Sn (space group I41/amd), Mg at infinite dilution by ML-r²SCAN → heat of solution with respect to the pure elemental solute 0.01 eV
a-(SiO2)0.443(BaO)0.359(B2O3)0.15(La2O3)0.048 by ML-r2SCAN+rVV10 (remark: a learned potential made the glass) → mass density 3.91 g cm⁻³
Rh (001)/N-terminated ε-TaN-structured TaN (11−21) stack by ML-r2SCAN+rVV10 (remark: this method failed a lab check) → work of separation 3.86 J/m²
MnGeAs2S8 (space group Pba2) by ML-r2SCAN+rVV10 → hole effective mass 2.92 m_0
MgCdTe2 (space group R3m) by ML-HSE → high-frequency dielectric constant 5.97
CuTcO4 (space group Pna21), O diffusion via vacancies, ion charge: 2, path: the easiest by ML-r2SCAN+U on a learned potential's paths → migration energy 0.58 eV
Na2BeSiS4 (space group I-4) by ML-r2SCAN+rVV10 (remark: without LO-TO splitting) → highest-frequency Γ mode without LO–TO splitting 590 cm^-1
β-Al1.25In0.25Ga0.5O3/β-Al1.5Ga0.5O3 heterojunction, strained to β-Al0.5Ga1.5O3 (010) by an ML model of a dielectric-dependent hybrid with spin–orbit coupling (remark: this method failed a lab check) → barrier height for holes going from β-Al1.25In0.25Ga0.5O3 to β-Al1.5Ga0.5O3 -0.01 eV
HfFe2(AsO4)2(OH)2 (space group Cm), (001) surface plane, from the bulk band edges by ML-HSE → ionisation energy 6.80 eV
Ni5SnAs2 (space group Cmcm), (111) surface plane by ML-r²SCAN → surface energy σ 1.09 J/m²
AgMg2AlTe4 (space group I-42m), Fe on Al's site by an ML model of the study of a defect (r2SCAN+rVV10, against HSE06's band edges) (remark: further charges may be stable) → energy of formation of the defect with the Fermi energy at the gap centre, in the growth limit that favours it 0.51 eV
AgPd2Se3 (space group P-3m1), Pd/Ag site exchange, charge: 0 by ML-r²SCAN → swap energy ΔE_swap for two nearby atoms 0.85 eV
a-La0.8Hf0.2O1.37N0.15 on Si by ML-r2SCAN with hybrid band edges (remark: a learned potential made the glass; this method failed a lab check) → conduction-edge offset (La0.8Hf0.2O1.37N0.15 minus Si) 1.55 eV
Zr9Re4P (space group P63/mmc) by ML-r²SCAN → estimated band gap 0.00 eV
swedenborgite BaCaCo4O7 by ML-r2SCAN+U → bulk modulus K 96 GPa
Ti6C4Sb (space group Cmcm) by ML-r2SCAN, quasi-harmonic to first order → direction-averaged linear expansion coefficient αL(300 K) computed with the r2SCAN functional 6.9 ppm/K
MgIr8Al7 (space group R-3m) by ML-r²SCAN → bulk modulus K 240 GPa
In0.125Al0.125Ga0.75As0.625P0.375/In0.1875Al0.8125As heterojunction, strained to InP (110) by ML-HSE06 with spin–orbit coupling (remark: this method failed a lab check) → barrier height for electrons going from In0.125Al0.125Ga0.75As0.625P0.375 to In0.1875Al0.8125As 0.58 eV
a-(B2O3)0.864(Ga2O3)0.078(ZnO)0.058 by ML-r2SCAN+rVV10 (remark: a learned potential made the glass) → modulus of elasticity 36.1 GPa
LiPrH6 (space group P321) by ML-r2SCAN+rVV10 → hole effective mass 0.61 m_0
bcc Ta, Tc at infinite dilution by ML-r²SCAN → heat of solution with respect to the pure elemental solute -0.86 eV
R-3m KLaTe2 (10-14) with a Fm-3m Pt (100) overlayer by ML-r2SCAN+rVV10 with HSE06 band edges (remark: this method failed a lab check) → Schottky barrier height for electrons 0.81 eV
ZrPt3 on c-BN(001) by ML-r2SCAN with HSE06 band edges (remark: this method failed a lab check) → Schottky barrier height for electrons 3.56 eV
Cd2Sb2O7 (space group Fd-3m) by ML-r²SCAN → static dielectric constant ε0 13.4
Rb8ZrW6O24 (space group C2/m), (100) surface, from the bulk band edges by ML-HSE → ionisation energy 6.50 eV
MoCr3H4 (space group P63/mmc), (0001) surface plane by ML-r²SCAN → surface energy σ 1.57 J/m²
MnGe2O5 (space group P-1), (100) surface, from the bulk band edges by ML-r²SCAN → ionisation energy 5.86 eV
TlTi2V3O12 (space group P3m1) by ML-r²SCAN → bulk modulus K 65 GPa
Fm-3m Na2Se (111)/Fm-3m Li2Se (110) by ML-r2SCAN+rVV10 with HSE06 band edges → barrier height for holes going from Na2Se to Li2Se 0.07 eV
HfNbSi (space group I-43m), (110) surface plane by ML-RPBE → N adsorption energy (RPBE) -2.32 eV
CoCu6Ag9F23 (space group P4/mbm) by ML-HSE → estimated band gap 2.71 eV
Sr2Pd3Ga4Ge (space group P-4m2) by ML-r²SCAN → estimated band gap 0.00 eV